* Ca₂LaCu₁₀SiNi₂P in Cmcm: ML-HSE06 predicted bandgap 0.00 eV
* InAl₃Sb₄ in P4̄3m: ML-HSE06 high-frequency dielectric constant 10.7
* CaY3In6Ga2 in P6/mmm: ML-r2SCAN bulk resistivity at room temperature 38.2 μΩ-cm
* Ir (iridium) in Fm3̄m, dilute Ag impurity: ML-r2SCAN enthalpy of solution from the pure element 1.61 eV
* Sn(100) on a HfC(001) substrate: ML-r²SCAN+rVV10 (remark: this method failed a lab check) W_sep 1.41 J m⁻²
* Rh₂P(110) [Fm3̄m] on top of Si(110) [Fd3̄m]: ML-r²SCAN+rVV10 (remark: this method failed a lab check) W_sep 3.41 J m⁻²
* amorphous SiO2/HfO2 with an oxide layer of 75% Be and 25% Nb: ML-r2SCAN (remark: a learned potential made the glass; this method failed a lab check; the HfO2 is largely crystalline) Vt shift 0.086 V
* Mg₁₂Ta₃Cr₂Ru₅Au₆ in P4/mmm, (0 0 1) surface: ML-r2SCAN surface energy γ 1.03 J m⁻²